Estimated by a model fitted to DFT

- anatase TiO2 [I41/amd], Ba on Ti's site next to Ga on Ti's site: ML-hybrid DFT (HSE06) E_b for Ba_Ti⁺ + Ga_Ti⁻ -> (Ba_Ti–Ga_Ti)⁰ (energy cost of separating the pair) 0.82 eV
- wurtzite GaN [P63mc], interstitial Be next to interstitial Ga: ML-hybrid DFT (HSE06) E_b for Beᵢ²⁺ + Gaᵢ⁺ -> (Beᵢ–Gaᵢ)³⁺ (energy cost of separating the pair) -0.6 eV